Task: estimate the ML-r²SCAN, quasi-harmonic to first order result for MoAl6Hf3S15O3 [R-3m, no. 166].
Answer: average linear CTE at 300 K (r2SCAN) 8 10⁻⁶/K

Task: estimate the ML-r²SCAN+rVV10 with HSE06 band edges result for Sb on Ge's site in Ge3TeSe2 [P3m1] (in the growth that favours it most) (remark: further charges may be stable).
Answer: defect formation enthalpy with the Fermi energy at midgap 0.6 eV

Q: What does ML-r²SCAN+rVV10 give for the 1T-TaS2/monolayer Bi2Te3 junction?
A: The unrelaxed work of separation W_sep is 0.3 J/m2.

Q: What does ML-r²SCAN+rVV10 with HSE06 band edges give for MgBe2N2(0001) deposited on ZnO(11-20)?
A: The VBO (MgBe2N2 relative to ZnO) is 1.2 eV.

Q: What does ML-r2SCAN give for amorphous nickel-chromium-boron (82 at.% Ni, 4 at.% Cr and 14 at.% B) (remark: a learned potential made the glass; the modulus is about 15% above a fully relaxed glass's)?
A: The Young's modulus is 128 GPa.

Q: What does ML-HSE06 give for BaMg2Al2N4 [Cm]?
A: The total (electronic + ionic) dielectric constant is 15.

Task: estimate the ML-r²SCAN with hybrid band edges result for In0.6Zn0.4O1.3/4H-SiC (remark: a learned potential made the glass; this method failed a lab check).
Answer: conduction band offset (barrier for electrons) -1.8 eV

Q: What does ML-r²SCAN+rVV10 with HSE06 band edges give for BaSe(100) deposited on SrSe(100)?
A: The VBO (BaSe relative to SrSe) is 0.0 eV.

Q: What does ML-r²SCAN+rVV10 give for Re(0001)/W-terminated W2B(001) (remark: this method failed a lab check)?
A: The work of separation (WoS) is 6.1 J/m2.

Q: What does ML-r²SCAN+rVV10 give for CdBe4Se5 [I-4m2] (at 300 K)?
A: The κL (isotopically pure) is 15 W m-1 K-1.

Q: What does ML-r²SCAN+rVV10 give for the Cu(110)/MgGeP2(110) interface (remark: this method failed a lab check)?
A: The work of interfacial separation is 2.1 J/m2.

Task: estimate the ML-r2SCAN result for amorphous cobalt-hafnium-boron (87 at.% Co, 9 at.% Hf and 4 at.% B) (remark: a learned potential made the glass).
Answer: energy of formation from the elements 0.0 eV atom⁻¹

Q: What does ML-HSE06+D3 give for P2Te2Se [R-3m, no. 166]?
A: The estimated electronic band gap is 0.6 eV.

Task: estimate the ML-r²SCAN+D3 result for amorphous gallium-tellurium-sulfur (48 at.% Ga, 45 at.% Te and 7 at.% S) (remark: a learned potential made the glass).
Answer: estimated E_gap (excl. tail states) 1.5 eV

Task: estimate the ML-r²SCAN+rVV10 with HSE06 band edges result for TiN(001)/tetragonal zirconia-type ZrO2(101).
Answer: φBn 1.1 eV

Q: What does ML-r2SCAN give for Li3Ir2Al4 [P-3m1]?
A: The rigidity modulus is 62 GPa.